## Ir$_4$GaGe$_4$ (P-4c2)
ML-DFT-r2SCAN results
plasma frequency: 3.35 eV

## YAl$_6$Si$_{18}$O$_2$N$_{30}$ (P1), (13-4) surface
ML-DFT-r2SCAN results
ionization potential: 5.49 eV

## amorphous Si76Ba24 oxynitride with 36% N
ML-r2SCAN+rVV10 results
remark: a learned potential made the glass
formation energy: -2.36 eV/atom

## K$_3$AuO$_2$ (P4$_2$/mnm)
ML-DFT-r2SCAN results
electronic permittivity by r2SCAN: 3.14

## Sn3As2O (Cm)
ML-r2SCAN+U results
mean linear thermal expansion at 300 K: 11.8 ppm/K

## BaF2 (Fm-3m), K on Ba's site
ML-r2SCAN with HSE06 band edges results
remark: further charges may be stable
transition level above valence band (0/-1): 2.40 eV

## Ge$_5$Te$_6$ (C2/m)
ML-r2SCAN+rVV10 results
bulk modulus: 40.9 GPa

## Ru (Pm-3n), dilute Ir impurity
ML-DFT-r2SCAN results
heat of solution from its element: -0.12 eV